Approximate values from a learned model for materials that may not exist (not simulated directly)

| crystal | symmetry | system | method | remark | result |
|---|---|---|---|---|---|
| monoclinic PbGe<sub>2</sub>O<sub>6</sub> | C2/m | - | ML-r²SCANh | - | optical dielectric constant 4.60 |
| rhombohedral MnSn<sub>2</sub>Al<sub>4</sub> | R-3m | (0001) surface | ML-RPBE | - | O adsorption energy (RPBE) 0.06 eV |
| rhombohedral Cs<sub>4</sub>MgBi<sub>2</sub> | R-3m | - | ML-r2SCAN | - | static dielectric constant κ 10.2 |
| orthorhombic Nb<sub>6</sub>Sn<sub>5</sub> | Ibam | - | ML-r2SCAN | - | bare plasma frequency ω<sub>pl</sub> 2.05 eV |
| tetragonal LiAu<sub>7</sub> | I4/mmm | - | ML-r2SCAN | - | incompressibility 134 GPa |
| Hf<sub>19.4</sub>Zr<sub>11.1</sub>Ba<sub>4.2</sub>O<sub>65.3</sub> glass | - | - | ML-r2SCAN | a learned potential made the glass | static relative permittivity 19.1 |
| trigonal K<sub>6</sub>OTe<sub>2</sub> | P-3m1 | - | ML-r²SCAN+rVV10 | - | hole effective mass 5.9 m₀ |
| monoclinic ordered K<sub>1.5</sub>Na<sub>0.5</sub>Al<sub>3</sub>SeO<sub>9</sub> | C2/c | - | ML-HSE06 | - | estimated bandgap 5.06 eV |
| Ru3Pt on amorphous ZrO2 with 2 O/nm² between them | - | - | ML-r2SCAN | a learned potential made the glass; this method failed a lab check | metal gate effective work function 4.86 eV |
| triclinic Cs<sub>29</sub>TaCd<sub>7</sub>Te<sub>21</sub>S<sub>3</sub> | P-1 | - | ML-r2SCAN | - | m<sub>e</sub>* 1.32 m₀ |
| trigonal NbCo<sub>3</sub>W<sub>2</sub> | P-3m1 | (0001) surface | an ML model of the study of adsorption in HSE06+D4 (starting from r²SCAN's structures) | - | S adsorption energy (HSE06+D4) -2.93 eV |
| tetragonal Cu<sub>2</sub>MoSe<sub>4</sub> | I-42m | T = 300 K | ML-r²SCAN+rVV10 | - | isotope-pure lattice thermal conductivity (LTC) 5.1 W/m·K |
| trigonal CaHgSeS | P-3 | - | ML-r2SCAN | - | r2SCAN high-frequency relative permittivity 6.22 |
| trigonal Sc<sub>6</sub>N | P-31m | - | ML-r2SCAN | - | bulk resistivity at room temperature 124 uOhm cm |
| rhombohedral Rb<sub>2</sub>ScSbSe<sub>4</sub> | R-3m | T = 300 K | ML-r²SCAN+rVV10 | - | isotope-pure lattice thermal conductivity (LTC) 1.33 W/m·K |
| Mn9ReSe7S4 | Cmc21 | - | ML-r²SCAN+rVV10 | - | shear modulus μ 16.5 GPa |
| ZrHf3Mn3 | P63/m | - | ML-r2SCAN | - | formation enthalpy -0.02 eV/atom |
| monoclinic GeRuO<sub>3</sub> | Cm | (010) surface | ML-r²SCAN+rVV10 | - | surface energy σ 1.77 J m⁻² |
| R-3m RbTbSe2(10-14) on Pnma CuSbS2(001) | - | - | ML-r²SCAN+rVV10 | this method failed a lab check | ideal work of separation (W<sub>sep</sub>) 0.52 J m⁻² |
| amorphous Zr65Si35 oxide | - | - | ML-r2SCAN | a learned potential made the glass | static relative permittivity 14.5 |
| trigonal Fe<sub>11</sub>VO<sub>18</sub> | P3 | - | ML-r²SCAN+U, with HSE06's ε∞ | - | static dielectric constant κ 19.9 |
| Nb<sub>4</sub>N<sub>5</sub>/c-BN(110) contact | - | - | ML-r²SCAN with HSE06 band edges | this method failed a lab check | Schottky barrier height for electrons 2.92 eV |
| a-La<sub>0.7</sub>Al<sub>0.3</sub>O<sub>1.5</sub> on GaSb | - | - | ML-r²SCAN with hybrid band edges | a learned potential made the glass; this method failed a lab check | CBO (La<sub>0.7</sub>Al<sub>0.3</sub>O<sub>1.5</sub> relative to GaSb) 2.45 eV |
| orthorhombic Mg<sub>3</sub>ZrMn<sub>2</sub>Bi<sub>6</sub>O<sub>8</sub> | Pbam | (130) surface | ML-r2SCAN | - | E<sub>vac</sub> − E<sub>F</sub> 3.79 eV |
| junction between Al<sub>0.0625</sub>Ga<sub>0.9375</sub>As<sub>0.1875</sub>Sb<sub>0.8125</sub> and AlAs<sub>0.125</sub>Sb<sub>0.875</sub>, (110) orientation, at the in-plane lattice constant of GaSb | - | - | ML-HSE06 with spin–orbit coupling | this method failed a lab check | conduction band offset (AlAs<sub>0.125</sub>Sb<sub>0.875</sub> relative to Al<sub>0.0625</sub>Ga<sub>0.9375</sub>As<sub>0.1875</sub>Sb<sub>0.8125</sub>) 0.68 eV |
| triclinic BaMgSn(MnO<sub>4</sub>)<sub>2</sub> | P-1 | - | ML-HSE06 | - | estimated bandgap 3.67 eV |
| monoclinic BGa<sub>3</sub>N<sub>4</sub> | Cm | B diffusion via vacancies, ion charge: 3, path: the easiest | ML-r²SCAN on a learned potential's paths | - | E<sub>m</sub> 2.63 eV |
| laurionite-type barium hydroxide iodide | - | F incorporated on the O sublattice | ML-r²SCAN+rVV10 with HSE06 band edges | further charges may be stable | (+/0) level relative to the valence band maximum 3.00 eV |
| Si<sub>0.906</sub>C<sub>0.094</sub>:H glass (36 at.% H, 2.079 g/cc) | - | - | ML-r²SCAN+rVV10 | a learned potential made the glass | ΔE<sub>f</sub> 0.18 eV/atom |
| rhombohedral Ca<sub>3</sub>Ga<sub>4</sub>Pt<sub>2</sub>Au<sub>2</sub> | R3m | - | ML-PBEsol with spin–orbit coupling | - | bulk resistivity at room temperature 29.0 uOhm cm |
| B<sub>25.4</sub>Si<sub>16.9</sub>O<sub>28.8</sub>N<sub>28.8</sub> glass | - | - | ML-r²SCAN with HSE06's shift | a learned potential made the glass; this method failed a lab check | estimated E<sub>Tauc</sub> 4.88 eV |
| a-BDyO<sub>3</sub> on 4H-SiC | - | - | ML-r²SCAN with hybrid band edges | a learned potential made the glass; this method failed a lab check; 4f levels left out | CBO (BDyO<sub>3</sub> relative to 4H-SiC) 1.34 eV |